Machine-learning estimates, not calculations

Ir(111) on Ca-ended CaSnO3(010) (orthorhombic perovskite structure) by ML-r2SCAN+rVV10 (remark: this method failed a lab check: a work of adhesion's change between two substrates) → W_sep 1.16 J m⁻²
Sr3SnO (110)/Zr5Te6 (11-20) by ML-r2SCAN+rVV10 → W_sep 0.89 J m⁻²
ZrW2 (110)/Y2BiO2 (001) by ML-r2SCAN+rVV10 → W_sep 3.03 J m⁻²
tetragonal YSi2 (001)/YMg (110) by ML-r2SCAN+rVV10 → W_sep 2.44 J m⁻²
P-62m Pd2Ge(10-10) on P61 In2Se3(10-10) by ML-r2SCAN+rVV10 (remark: this method failed a lab check: work of separation) → W_sep 1.37 J m⁻²
Cu (111)/Ag2GeS3 (010) by ML-r2SCAN+rVV10 (remark: this method failed a lab check: work of separation) → W_sep 1.47 J m⁻²
Sn (101)/MnPt (110) by ML-r2SCAN+rVV10 → W_sep 2.42 J m⁻²
Ti3InN (110)/VNi3 (001) by ML-r2SCAN+rVV10 → W_sep 4.44 J m⁻²
V (100)/HgPo (110) by ML-r2SCAN+rVV10 → W_sep 3.02 J m⁻²
YF3 (111) covered by Sc (0001) by ML-r2SCAN+rVV10 (remark: this method failed a lab check: a work of adhesion's change between two substrates) → W_sep 1.22 J m⁻²
Cu3Au(111) on IrSi(011) (MnP structure) by ML-r2SCAN+rVV10 (remark: this method has passed no lab check, and failed one on pairs that react) → W_sep 2.89 J m⁻²
VB (001)/Sc2C (10-10) by ML-r2SCAN+rVV10 → W_sep 3.16 J m⁻²
IrO2 (101) covered by Ta (110) by ML-r2SCAN+rVV10 (remark: this method has passed no lab check, and failed one on pairs that react) → W_sep 5.6 J m⁻²
Ti2AlN (10-10)/CuInSe2 (101) by ML-r2SCAN+rVV10 (remark: this method failed a lab check: work of separation) → W_sep 1.35 J m⁻²
Zr2InN (10-10)/LuPd (110) by ML-r2SCAN+rVV10 → W_sep 2.04 J m⁻²
CuS (0001)/LiPd (10-10) by ML-r2SCAN+rVV10 → W_sep 2.01 J m⁻²
NbB (010)/V3B4 (110) by ML-r2SCAN+rVV10 → W_sep 4.58 J m⁻²
rock-salt NbN (100)/AuZn (110) by ML-r2SCAN+rVV10 → W_sep 1.67 J m⁻²
Cr2AlC (0001)/ZnCr2O4 (111) by ML-r2SCAN+rVV10 (remark: this method failed a lab check: work of separation) → W_sep 2.55 J m⁻²
TaSi2 (10-10)/BaCu2Se2 (001) by ML-r2SCAN+rVV10 (remark: this method failed a lab check: work of separation) → W_sep 2.4 J m⁻²
Sr(001) on ZrSiO4(100) (zircon structure) by ML-r2SCAN+rVV10 (remark: this method failed a lab check: a work of adhesion's change between two substrates) → W_sep 1 J m⁻²
TiSi2 (111) (Fddd)/GaO2H (100) by ML-r2SCAN+rVV10 (remark: this method failed a lab check: work of separation) → W_sep 0.52 J m⁻²
HfN (100)/BaHfN2 (001) by ML-r2SCAN+rVV10 (remark: this method failed a lab check: work of separation) → W_sep 0.83 J m⁻²
Ni3N (0001)/NaCl (110) by ML-r2SCAN+rVV10 (remark: this method failed a lab check: work of separation) → W_sep 0.72 J m⁻²
R3c ZnSnO3(11-20) on P-43m Cu3NbS4(110) by ML-r2SCAN+rVV10 → W_sep 1.01 J m⁻²
TiW (111) [bcc (111)]/Sr (0001) by ML-r2SCAN+rVV10 → W_sep 2.45 J m⁻²
ScGe (001)/Mg2NF (100) by ML-r2SCAN+rVV10 (remark: this method failed a lab check: work of separation) → W_sep 1.42 J m⁻²
YbHg (111)/Au (111) by ML-r2SCAN+rVV10 → W_sep 2.27 J m⁻²
TiGe2 (010)/AlF3 (0001) by ML-r2SCAN+rVV10 (remark: this method failed a lab check: work of separation) → W_sep 0.76 J m⁻²
ZrTe (10-10)/LaCuOS (101) by ML-r2SCAN+rVV10 (remark: this method failed a lab check: work of separation) → W_sep 0.54 J m⁻²
R-3m CuGaO2(01-12) on Pbcn Rh2S3(100) by ML-r2SCAN+rVV10 → W_sep 0.86 J m⁻²
P63/mmc Co(10-10) on Im-3m Cs(110) by ML-r2SCAN+rVV10 → W_sep 1.09 J m⁻²